Estimates, from a fitted model

Columns: ML-estimated bulk modulus B [gigapascals]; ML-estimated thermal conductivity λ [W/(m K)]; ML-estimated average volume per atom [Å³]; ML-estimated highest phonon frequency [cm⁻¹]
PrGeN = 103 9 18.50 610
Tl2SnF4 = 18.3 0.65 20.2 400
Hf2PdGe4 = 137 8 17.27 250
LaMn0.95In0.05O3 = 131 5.8 12.17 620
CaNdNiO4 [I4/mmm] = 141 3.3 12.16 630
HfH = 125 32 12.17 1400
Pt3N = 240 21 13.58 560
Lu0.05Kr0.95 = 4.63 2.6 44.2 150
Fe0.55Ni0.45Se = 66 3.6 16.83 270
Ta2O = 271 17 13.70 460
La5Si5O5.115S11.935 = 53 1.5 20.9 850
La2AlSi2HO9 = 127 2.6 11.99 1500
AlSiMo = 175 13 14.27 450
CoIr3 [Pm-3m] = 308 66 13.49 210
Ba0.42Sn1.72Ni4Sb10.28 = 80 12 23.1 220
Na3YbV2O8 = 76 2.7 13.56 930
HfIn2O5 = 181 5.2 12.51 750
Ba2Cu17 = 79 55 15.49 240
Sr0.76La0.24 = 14.6 6.2 50.7 110
C4F6H6K2O7S2 = 13.0 1.1 12.71 2900
Cr1.96Mn0.04Te4O11 = 44.2 2.2 14.72 840
Ta0.33Mo0.67S2 = 58 17 18.11 440
Y3Te2Au = 69 10 27.4 180
ZrPPt = 189 7.0 15.88 380